- Cmcm ScGe2(010) on Fd-3m MgAl2O4(100): ML-r2SCAN+rVV10 interfacial dipole -1.46 eV
- Mn2Sb in Cmc21: ML-r²SCAN T_lum (film thickness 10 nm) 26.4 %